Rough figures, taken from calculations and perturbed at random

approximate HSE06 run on SiO2 (P3221), interstitial Zn atoms [0], α-quartz finished: rate-limiting migration barrier (along [0 0 1]) = 0.01 eV
approximate HSE06 run on AlAs, Ca interstitial in charge state +2, zinc-blende finished: hopping barrier for long-range diffusion (in all three dimensions) = 1.07 eV
approximate HSE06 run on LiTaO3 (R3c), interstitial Br atoms in the -1 charge state, rhombohedral (remark: In r2SCAN another form that isn't compact lies up to 0.5 eV below the one that the barrier counts from; The lowest form's or the saddle's largest moves, in the smaller cell and then in HSE06, add up to over 0.8 Å, so HSE06's value is less sure) finished: diffusion barrier (in all three dimensions) = 1.15 eV
approximate HSE06 run on In2O3 (Ia-3), +1 state of diffusing Ag interstitials, bixbyite finished: diffusion barrier (in all three dimensions) = 1.24 eV
approximate HSE06 run on CdTe (F-43m), interstitial He atoms in charge state 0, zinc-blende finished: migration energy (in all three dimensions) = 0.35 eV
approximate HSE06 run on CaF2, Ga_Ca–V_Ca complex with charge -1, fluorite-type finished: hopping barrier for long-range diffusion (in all three dimensions) = 1.27 eV
approximate HSE06 run on YF3, Si_i(+4), orthorhombic (remark: 1 of the search's elastic bands or relaxations gave no result, which could hide a lower path) finished: long-range migration barrier (along [0 1 0]) = 2.51 eV
approximate r2SCAN run on AlN (P63mc), In_i(+3), wurtzite (remark: r2SCAN's barrier changed by +0.38 eV from the smaller supercell to the larger, so it may not be converged in the cell's size; In r2SCAN a form with the displaced host atom further from the guest, or the host further rearranged, lies up to 0.3 eV below the lowest compact form) finished: kinetic barrier to long-range diffusion (within the (0 0 1) plane) = 1.9 eV
approximate r2SCAN run on W, Ru_W–V_W complex, bcc finished: migration barrier (in all three dimensions) = 2.11 eV
approximate r2SCAN run on HfO2, He interstitial [0], polar orthorhombic finished: diffusion barrier (along [0 0 1]) = 1.4 eV
approximate r2SCAN run on fcc Rh, H interstitial finished: migration barrier (in all three dimensions) = 0.89 eV
approximate HSE06 run on β-Ga2O3, substitutional Ca on the Ga sublattice diffusing with a Ga vacancy, q = -4 (remark: The guest and the vacancy have formal charges of one sign, so they may repel, and be kept together only by the definition; In r2SCAN a form with the empty site further from the guest, or the host further rearranged, lies up to 0.5 eV below the lowest compact form; The r2SCAN search in 90 sites also met a path whose top is at only about 1.8 eV) finished: energy barrier for diffusion (excluding formation) (along [0 1 0]) = 2.28 eV
approximate HSE06 run on ZrO2 (P21/c), Cl hopping via vacancies, monoclinic, on O's site, paired with a vacancy of O, charge +3 finished: migration enthalpy (within the (1 0 0) plane) = 1.95 eV
approximate HSE06 run on hexagonal La2O3, Ar on interstitial sites carrying total charge 0 finished: kinetic barrier to long-range diffusion (within the (0 0 1) plane) = 0.87 eV
approximate r2SCAN run on ZnSe (F-43m), migration of interstitial titanium, zinc-blende, charge +1, unpaired electrons: 3 (remark: The search reached its limit of time before it had tried every likely hop, so a lower path is likelier than usual; If the spin changes on the way, to 1 unpaired electrons, the barrier in r2SCAN could be as low as 1.28 eV) finished: energy barrier for diffusion (excluding formation) (in all three dimensions) = 1.9 eV
approximate r2SCAN run on TiSi2, Sn substituting Ti and migrating via a Ti vacancy, C54 finished: activation energy for migration (along [1 0 1]) = 3.93 eV
approximate r2SCAN run on YOF (R-3m), migration of interstitial Ru, rhombohedral, charge +2 (remark: r2SCAN's barrier changed by +0.42 eV from the smaller supercell to the larger, so it may not be converged in the cell's size; In r2SCAN the search met a form with two or more host atoms on other elements' sites, 3.0 eV under the path's top; If the spin changes on the way, to 2 unpaired electrons, the barrier in r2SCAN could be as low as 4.18 eV; If the spin changes on the way, to 2 unpaired electrons, the barrier in HSE06 could be as low as 4.18 eV) finished: migration barrier (within the (0 0 1) plane) = 4.84 eV
approximate r2SCAN run on fcc Au, Cu on Au moving with a neighbouring V_Au finished: diffusion barrier (in all three dimensions) = 0.57 eV
approximate r2SCAN run on ZnTe, Ni in interstitial configuration [+1], zinc-blende, unpaired electrons: 1 (remark: By the program's test, r2SCAN's top is a crossing of two electronic states, and not a smooth saddle) finished: activation energy for migration (in all three dimensions) = 0.15 eV
approximate r2SCAN run on germanium, +2 state of Mg atom at an interstitial site finished: migration enthalpy (in all three dimensions) = 0.39 eV
approximate HSE06 run on MgO (Fm-3m), interstitially diffusing S carrying total charge 0, rock-salt finished: long-range migration barrier (in all three dimensions) = 1.47 eV
approximate r2SCAN run on α-Al2O3, +3 state of In atom at an interstitial site finished: migration barrier (in all three dimensions) = 3.93 eV
approximate r2SCAN run on Y3Al5O12 (Ia-3d), interstitial Sn diffusion, garnet, charge +2 finished: migration energy (in all three dimensions) = 0.79 eV
approximate r2SCAN run on GeO2 (P42/mnm), Ta on interstitial sites with charge +5, rutile (remark: r2SCAN's barrier changed by -0.85 eV from the smaller supercell to the larger, so it may not be converged in the cell's size; In r2SCAN a form with the displaced host atom further from the guest, or the host further rearranged, lies up to 0.8 eV below the lowest compact form) finished: kinetic barrier to long-range diffusion (in all three dimensions) = 2.18 eV
approximate r2SCAN run on Ta, Pd_Ta bound to a nearest-neighbour Ta vacancy, bcc finished: migration energy (in all three dimensions) = 1.53 eV
approximate r2SCAN run on Y2O3 (Ia-3), Sb_i(-1), bixbyite finished: energy barrier for diffusion (excluding formation) (in all three dimensions) = 1.27 eV
approximate r2SCAN run on SiC, Sn(Si) diffusing via V(Si), q = +1, 3C, unpaired electrons: 1 finished: migration barrier (in all three dimensions) = 6.84 eV
approximate HSE06 run on InP (F-43m), Ti hopping via vacancies, zinc-blende, on In's site, paired with a vacancy of In, charge -2 finished: kinetic barrier to long-range diffusion (in all three dimensions) = 1.16 eV
approximate r2SCAN run on TaC (Fm-3m), Zr(Ta) diffusing via V(Ta), rock-salt finished: migration barrier (in all three dimensions) = 5.45 eV
approximate r2SCAN run on BN (P63/mmc), O migration by the interstitial mechanism, hexagonal, charge -2 finished: migration barrier (within the (0 0 1) plane) = 0.19 eV
approximate r2SCAN run on TiO2 (P42/mnm), La migration by the vacancy mechanism, rutile, on Ti's site, paired with a vacancy of Ti, charge -5 (remark: The guest and the vacancy have formal charges of one sign, so they may repel, and be kept together only by the definition) finished: migration barrier (in all three dimensions) = 1.73 eV